Output of a DFT surrogate for real and hypothetical materials (not simulated directly)

## Sn/F-terminated diamond(110) contact
ML-r²SCAN with HSE06 band edges results
remark: this method failed a lab check
p-type Schottky barrier height: 4.32 eV

## YB12/InGaP2(001) contact
ML-r²SCAN with HSE06 band edges results
remark: this method failed a lab check
p-type Schottky barrier height: 1.15 eV

## La3Sn7 on AlAs(110)
ML-r²SCAN with HSE06 band edges results
remark: this method failed a lab check
p-type Schottky barrier height: 1.14 eV

## LaPd5/InGaP2(110) contact
ML-r²SCAN with HSE06 band edges results
remark: this method failed a lab check
p-type Schottky barrier height: 0.80 eV

## CaMg2/ZnO(0001) contact
ML-r²SCAN with HSE06 band edges results
remark: this method failed a lab check
p-type Schottky barrier height: 2.81 eV

## Zr5Pb3/ZnSe(110) contact
ML-r²SCAN with HSE06 band edges results
remark: this method failed a lab check
p-type Schottky barrier height: 1.71 eV

## GdSi2/ZnO(000-1) contact
ML-r²SCAN with HSE06 band edges results
remark: this method failed a lab check; 4f levels left out
p-type Schottky barrier height: 2.42 eV

## Hf2Pd/InAlP2(001) contact
ML-r²SCAN with HSE06 band edges results
remark: this method failed a lab check
p-type Schottky barrier height: 1.28 eV

## PtZn/Ge(111) contact
ML-r²SCAN with HSE06 band edges results
remark: this method failed a lab check
p-type Schottky barrier height: 0.01 eV

## VPd2/CdSe(000-1) contact
ML-r²SCAN with HSE06 band edges results
remark: this method failed a lab check
p-type Schottky barrier height: 1.22 eV

## VGe2/4H-SiC(000-1) contact
ML-r²SCAN with HSE06 band edges results
remark: this method failed a lab check
p-type Schottky barrier height: 1.44 eV

## RhPb/BP(110) contact
ML-r²SCAN with HSE06 band edges results
remark: this method failed a lab check
p-type Schottky barrier height: 0.64 eV

## Pd3P on AlGaN2(10-10)
ML-r²SCAN with HSE06 band edges results
remark: this method failed a lab check
p-type Schottky barrier height: 2.14 eV

## VRh/F-terminated diamond(001) contact
ML-r²SCAN with HSE06 band edges results
remark: this method failed a lab check
p-type Schottky barrier height: 4.30 eV

## Li/ZnTe(110) contact
ML-r²SCAN with HSE06 band edges results
remark: this method failed a lab check
p-type Schottky barrier height: 1.72 eV

## Pt3Te4 on CdZnTe2(001)
ML-r²SCAN with HSE06 band edges results
remark: this method failed a lab check
p-type Schottky barrier height: 0.43 eV

## ScIr2/Ge(110) contact
ML-r²SCAN with HSE06 band edges results
remark: this method failed a lab check
p-type Schottky barrier height: 0.16 eV

## CaPb3 on ZnS(110)
ML-r²SCAN with HSE06 band edges results
remark: this method failed a lab check
p-type Schottky barrier height: 2.27 eV

## ScRe2/diamond(110) contact
ML-r²SCAN with HSE06 band edges results
remark: this method failed a lab check
p-type Schottky barrier height: 1.09 eV

## ScSi/GaN(0001) contact
ML-r²SCAN with HSE06 band edges results
remark: this method failed a lab check
p-type Schottky barrier height: 2.60 eV

## TiPt8 on InP(110)
ML-r²SCAN with HSE06 band edges results
remark: this method failed a lab check
p-type Schottky barrier height: 0.98 eV

## Sc on AlN(0001)
ML-r²SCAN with HSE06 band edges results
remark: this method failed a lab check
p-type Schottky barrier height: 2.83 eV

## LaPt5/diamond(110) contact
ML-r²SCAN with HSE06 band edges results
remark: this method failed a lab check
p-type Schottky barrier height: 1.19 eV

## Er on ZnO(10-10)
ML-r²SCAN with HSE06 band edges results
remark: this method failed a lab check; 4f levels left out
p-type Schottky barrier height: 2.77 eV